- La3IrC4 in C2/m, pair of La_Ir and Ir_La antisite defects, charge: 0: ML-r²SCAN energy to exchange two nearby atoms 5.19 eV